Estimates, from a fitted model

Columns: ML-estimated band gap [electron-volts]; ML-estimated formation enthalpy [eV/atom]; ML-estimated static dielectric constant; ML-estimated atomic volume Ω [Å³/atom]
tetragonal In$_2$BaTe$_4$ (I4/mcm, no. 140): 1.43, -0.89, 12, 37
Ag$_2$GeS$_{10}$: 2.32, -0.16, 7.7, 24
Mg$_3$Na$_2$K$_{18}$O$_{13}$: 3.43, -1.62, 10, 18.9
Eu0.94Ba0.06S: 1.74, -2.46, 13, 27
BCo$_3$N$_3$O$_6$S$_3$: 3.13, -0.88, 6.0, 14.0
Zr$_{0.85}$Ge$_{0.15}$P$_2$Se$_9$: 1.53, -0.41, 11, 28
Ag$_6$PO$_5$Cl: 2.19, -0.91, 10, 15.4
Y$_{0.99}$Gd$_{0.01}$AlGeO$_5$: 5.98, -3.13, 11, 11.5
NaAl$_{0.75}$In$_{0.25}$S$_2$: 3.57, -1.36, 9, 23
Dy$_4$Si$_2$Se$_3$O$_7$: 2.97, -3.13, 14, 15.2
cubic SmNaCs$_2$Br$_6$ (Fm$\bar{3}$m, no. 225): 5.13, -2.17, 7.7, 37
Y$_{0.34}$Gd$_{0.66}$O$_{1.4}$H$_{0.2}$: 4.77, -3.54, 20, 13.8
Al$_{0.05}$B$_{0.95}$Sb: 1.40, 0.14, 12, 18.3
monoclinic LuCr$_4$RbO$_{14}$ (P2$_1$/c, no. 14): 2.00, -2.03, 7.5, 16.1
Ga$_2$TeI$_2$O$_{11}$: 3.88, -1.18, 11, 14.0
Li$_2$CdSe$_2$O$_6$: 4.88, -1.47, 8, 13.5